The ML-estimated second-order elastic constant C12 characteristic of Cr3Se7Tl5 is 54 GPa.